ZnGa₂SnP₄ (space group P4̄2m, #111), temperature: 300 by ML-DFT (r2SCAN) → κL (avg., isotopically pure, 300 K, r2SCAN-BTE) 64 W m-1 K-1
AgBiCu₁₅Ti₈Al₇Te₃₂ (space group P1, #1), (110) facet by ML-DFT (r2SCAN) → surface energy σ 0.32 J m-2
Mg₂Al₆AsPO₁₇ (space group C2/c, #15) by ML-DFT (r2SCAN) → clamped-ion permittivity ε∞ computed with the r2SCAN functional 3.00
Mn₄Ba₃ (space group Cmce, #64), (001) facet by ML-DFT (r2SCAN) → surface energy σ 0.32 J m-2
Be₃Zn₂C₅N₁₀ (space group Pmma, #51) by ML-DFT (r2SCAN) → electron effective mass 1.08 m0
RbNi₂VO₅ (space group I4/mcm, #140), (111) facet by ML-DFT (r2SCAN) → surface energy σ 0.63 J m-2
Sr7Au4 (space group C2/m), (001) surface by ML-RPBE → oxygen adsorption energy calculated with the RPBE functional -1.99 eV
Co₃B/ZnO(0001) Schottky junction by ML-r2SCAN with HSE06 band edges (remark: this method failed a lab check) → Schottky barrier to the conduction band -0.19 eV
Ca3Bi2O (space group Pbam), (110) surface by ML-r2SCAN+rVV10 → WF 3.90 eV
In₂GeSe₄ (space group Pnma, #62), point defect V_Ge, optimal growth conditions for forming the defect by ML-r2SCAN with HSE06 band edges (remark: further charges may be stable) → midgap formation energy 0.76 eV
LaV₃O₆ (space group P6₃, #173), neutral point defect v_O, in the oxygen-rich limit by ML-r2SCAN+U → E_form 5.57 eV
SiScAlON glass (14.6 at.% Si, 14.2 at.% Sc, 9.6 at.% Al, 55.5 at.% O and 6.2 at.% N) by ML-DFT (r2SCAN) (remark: a learned potential made the glass) → estimated electronic band gap taking tail states into account 3.59 eV
SrHfN₂ (space group P6₃/mmc, #194) by ML-DFT (r2SCAN) → electron effective mass 0.33 m0
Ag₂TaSbO₆ (space group Pbca, #61), (010) facet by ML-r2SCAN+rVV10 → ionization potential (IP) 6.01 eV
InAlF6 (space group Fm-3m) by ML-DFT (r2SCAN) → modulus of elasticity in shear 52 GPa
VCuAl₂ (space group P4/mmm, #123) by ML-DFT (r2SCAN) → plasma frequency 3.55 eV
TiP/ZnO(0001) Schottky junction by ML-r2SCAN with HSE06 band edges (remark: this method failed a lab check) → Schottky barrier to the conduction band -0.76 eV
SrCa₃Sc₈ (space group R3m, #160) by ML-DFT (r2SCAN) → plasma frequency 1.69 eV
crystalline Ti₃Nb on amorphous HfO₂ by ML-DFT (r2SCAN) (remark: a learned potential made the glass; this method failed a lab check) → effective gate work function φm,eff 3.66 eV
Zn(0001) on Al-ended Ti3AlC2(0001) (312 MAX structure) by ML-r2SCAN+rVV10 (remark: this method failed a lab check) → work of separation 1.74 J m-2
Hg₃CrO₆ (space group R3m, #160) by ML-DFT (r2SCAN) → optical dielectric constant 5.36
Se4HoS2 (space group Cmcm), (310) surface by ML-DFT (r2SCAN) → WF 5.19 eV
β-Al0.25In0.25Ga1.5O3/β-Al1.25Ga0.75O3 on β-Al0.5Ga1.5O3(−201) by an ML model of a dielectric-dependent hybrid+SOC (remark: this method failed a lab check) → barrier height for electrons going from β-Al₀.₂₅In₀.₂₅Ga₁.₅O₃ to β-Al₁.₂₅Ga₀.₇₅O₃ 0.97 eV
C14H13N3O3S (space group P21) by ML-r2SCAN+rVV10 → estimated Eg 2.91 eV